Estimates, from a fitted model

Columns: ML-estimated forbidden gap [eV]; ML-estimated thermal conductivity [W/(m K)]
CaCd₁.₈Mg₀.₂As₂: 0.90 1.96
Eu₂Zn₀.₇₅Pb₀.₂₅Ge₂S₆O (P4̄2₁m): 2.26 1.19
Ir₀.₆₅₆₆Al₀.₀₁₃₄S₂: 1.62 10.2
Be₀.₇Zn₀.₃P₂N₄: 5.00 14.3
Tb₂BaGeO₆: 4.71 2.06
Sm₀.₉₉Nd₀.₀₁N: 1.31 5.6
K₂SnAg₂S₄: 2.55 0.61
SnIn₄O₇: 2.90 3.94
La₁.₅₄Ti₀.₄₆O₂.₂₈N₀.₆₆: 2.18 2.07
AgSnInS4 (P21): 1.71 0.91
NiBa₂N₂: 1.05 2.19
Ni₀.₀₈OPb₀.₉₂: 2.11 1.53
Cs₂SnSb₂Se₆: 1.36 0.483
MgLi₂Ge: 0.88 3.43
Yb₈La₂O₁₅: 4.48 3.34
Zn₂KBF₂O₃: 6.00 2.68
Cd₀.₉₆Zn₀.₀₄SnAs₂: 0.29 5.2
Tl₂ZrO₃: 2.57 1.80
Na2In2Ge0.95As0.05S6: 3.14 1.40
SrAg2SiSe4: 1.60 0.499
SmPr(SbO4)2: 3.80 3.54
Cs2Sn0.9Pb0.1Br3Cl3 (Fm-3m): 3.22 0.492
Ag₂In₂Ge₀.₉₆Sn₀.₀₄Se₆ (Cc): 1.52 0.57
Nd₅P₂O₁₀Cl: 4.67 1.67